Estimated by a model fitted to DFT

Task: estimate the ML-estimated r2SCAN+rVV10 result for Pm3̄m HoHg (100) on a Pm3̄n Nb₃Sn (100) substrate.
Answer: ideal work of separation (W_sep) 3.24 J/m^2

Task: estimate the ML-estimated r2SCAN+rVV10 result for Imm2 Cu₂SnTe₃ (121) on a P6̄2m Pd₂Si (112̄1) substrate.
Answer: ideal work of separation (W_sep) 1.39 J/m^2

Q: What does ML-estimated r2SCAN+rVV10 give for P3̄m1 TiSe₂ (0001) on a Fd3̄m Bi₂Ru₂O₇ (111) substrate?
A: The ideal work of separation (W_sep) is 0.92 J/m^2.

Q: What does ML-estimated r2SCAN+rVV10 give for Fm3̄m ThGe (100) on an I4/mcm SrS₂ (112) substrate (remark: this method failed a lab check: work of separation)?
A: The ideal work of separation (W_sep) is 1.15 J/m^2.

Task: estimate the ML-estimated r2SCAN+rVV10 result for Cmcm VB (010) on a Pnma Nb₂C (201) substrate.
Answer: ideal work of separation (W_sep) 5.78 J/m^2

Task: estimate the ML-estimated r2SCAN+rVV10 result for Pm3̄m NdZn (100) on a P6₃mc CdSe (101̄0) substrate (remark: this method failed a lab check: work of separation).
Answer: ideal work of separation (W_sep) 1.63 J/m^2

Q: What does ML-estimated r2SCAN+rVV10 give for Fm3̄m Ag (111) on a Pm3̄n V₃Ge (100) substrate?
A: The ideal work of separation (W_sep) is 2.37 J/m^2.

Q: What does ML-estimated r2SCAN+rVV10 give for Fm3̄m Pd (111) on a Fm3̄m ScSe (100) substrate?
A: The ideal work of separation (W_sep) is 3 J/m^2.

Task: estimate the ML-estimated r2SCAN+rVV10 result for Pm-3m TiIr3(100) on I-43d Bi4Ge3O12(100) (remark: this method failed a lab check: work of separation).
Answer: ideal work of separation (W_sep) 2.08 J/m^2

Task: estimate the ML-estimated r2SCAN+rVV10 result for Fm3̄m Co₂MnSi (111) on a P3̄m1 MgAl₂C₂ (0001) substrate (remark: this method failed a lab check: work of separation).
Answer: ideal work of separation (W_sep) 2.68 J/m^2

Task: estimate the ML-estimated r2SCAN+rVV10 result for the Fe (110)–FeB-type HfSi (210) interface (remark: this method has passed no lab check, and failed one on pairs that react).
Answer: separation work 3.88 J/m^2

Q: What does ML-estimated r2SCAN+rVV10 give for the Pb (111)–Al-terminated aluminium diboride-type AlB₂ (0001) interface (remark: this method has passed no lab check, and failed one on pairs that react)?
A: The separation work is 1.03 J/m^2.